formula, theory, remark, electron barrier [eV]
Pm-3m ZrRu(100) on P63mc AlN(11-20), ML-r²SCAN+rVV10 with HSE06 band edges, this method failed a lab check, 2.79
film of Ta4N5(001) on cubic CdSe(100), ML-r²SCAN+rVV10 with HSE06 band edges, this method failed a lab check, -0.30
film of YGa2(10-11) on AlInP2(100) [zincblende (110)], ML-r²SCAN+rVV10 with HSE06 band edges, this method failed a lab check, 0.91
film of ScNi2(111) on AlNbO4(110), ML-r²SCAN+rVV10 with HSE06 band edges, this method failed a lab check, 0.65
film of ErSb(100) on SnF4(001), ML-r²SCAN+rVV10 with HSE06 band edges, this method failed a lab check; 4f levels left out, 0.03
film of Zr3Te(100) on Ga2AsP(100) [zincblende (110)], ML-r²SCAN+rVV10 with HSE06 band edges, this method failed a lab check, 0.99
film of Re(10-11) on BaAgP(0001), ML-r²SCAN+rVV10 with HSE06 band edges, this method failed a lab check, 0.84
Fm-3m TiN(100) on Fd-3m Mg2GeO4(110), ML-r²SCAN+rVV10 with HSE06 band edges, this method failed a lab check, 1.27
film of Nb3Si2(100) on PaI(001) (Cmcm), ML-r²SCAN+rVV10 with HSE06 band edges, this method failed a lab check, 0.34
"film of hexagonal NbN(10-11) on AlInN2(100) [wurtzite (11-20)], coincidence cell 2", ML-r²SCAN+rVV10 with HSE06 band edges, this method failed a lab check, 0.26
film of Rh2P(100) on Ta2O5(100), ML-r²SCAN+rVV10 with HSE06 band edges, this method failed a lab check, 1.07
film of TiTc(100) on Ba2ZnN2(110), ML-r²SCAN+rVV10 with HSE06 band edges, this method failed a lab check, -0.08
film of Fe3Si(111) on RuIn3(101), ML-r²SCAN+rVV10 with HSE06 band edges, this method failed a lab check, 0.19
film of YB6(110) on InP(110), ML-r²SCAN+rVV10 with HSE06 band edges, this method failed a lab check, 0.37
film of Ag(110) on Zn3P2(001), ML-r²SCAN+rVV10 with HSE06 band edges, this method failed a lab check, 0.90
film of TiN(100) on Cu3TaSe4(100), ML-r²SCAN+rVV10 with HSE06 band edges, this method failed a lab check, 0.42